These calculated values have been blurred a little, so none is exact

Task: estimate the approximate HSE06 result for yttrium replacing hafnium adjacent to yttrium replacing hafnium in monoclinic hafnium oxide [P21/c, #14] (remark: the host may rearrange around Y_Hf–Y_Hf(+1)).
Answer: donor level (+/0) above Ev 0.77 eV

Q: What does approximate HSE06 give for C on O's site next to F on O's site in alpha-Al2O3 [R-3c] (remark: C_O–F_O(+5) may not be converged; the host may rearrange around C_O–F_O(+5); C_O(+4) may not be converged)?
A: The Eb for (C_O–F_O)⁵⁺ formed from C_O⁴⁺ + F_O⁺ (isolated defects minus complex) is -1.31 eV.

Task: estimate the approximate HSE06 result for carbon replacing oxygen adjacent to magnesium replacing gallium in β-gallium oxide (remark: C_O–Mg_Ga(+5) has rearranged away from the named sites; C_O–Mg_Ga(+5) may not be converged; the host may rearrange around C_O–Mg_Ga(+3); the host may rearrange around C_O–Mg_Ga(+5)).
Answer: transition level (5+/3+) above Ev 2.15 eV

Q: What does approximate HSE06 give for B on C's site next to a vacancy of Si in 4H-SiC [P63mc] (remark: B_C–v_Si(0) can rearrange into a lower defect; B_C–v_Si can rearrange into a lower defect)?
A: The transition level (3+/0) above Ev is -0.25 eV.

Task: estimate the approximate HSE06 result for Si on In's site next to Zn on In's site in bixbyite In2O3 [Ia-3] (remark: the host may rearrange around Si_In–Zn_In(+2); the host may rearrange around Zn_In(+1)).
Answer: Eb for Fermi level at the host's own trapped hole's level (isolated defects minus complex) 0.93 eV

Q: What does approximate HSE06 give for chlorine replacing oxygen adjacent to nitrogen replacing oxygen in monoclinic zirconia [P21/c, #14] (remark: Cl_O–N_O(+5) may not be converged)?
A: The transition level (5+/3+) above Ev is 1.36 eV.

Task: estimate the approximate HSE06 result for gallium replacing hafnium adjacent to titanium replacing hafnium in ordered Hf0.5Zr0.5O2 [Pc, #7] (alloy in an ordered configuration) (remark: some electrons of Ga_Hf–Ti_Hf(-4) may be the host's own; the host may rearrange around Ga_Hf–Ti_Hf(-4)).
Answer: transition level (3-/4-) below Ec 0.01 eV

Q: What does approximate HSE06 give for an interstitial lithium atom in low quartz (silica) (remark: the host may rearrange around Li_i(-1))?
A: The transition level (+/-) above Ev is 6.79 eV.